Estimates, from a fitted model

# ML-estimated energy gap [eV]; ML-estimated formation enthalpy [eV/atom]; ML-estimated thermal conductivity [W/(m K)]
RbPrTe2 2.23 -1.61 1.53
Fe0.153Co0.017ZrSe2 0.47 -1.42 1.95
TbRbSiS4 (space group P212121) 3.57 -1.66 1.10
Rb3La1.28Sb0.72Cl9 3.97 -2.14 0.426
Ta1.9Cu0.1O3 0.71 -2.62 4.27
Al6Ge6PbO22 5.14 -2.54 3.38
NiV2S5 0.11 -0.86 2.78
SmYbS3 1.77 -2.26 1.33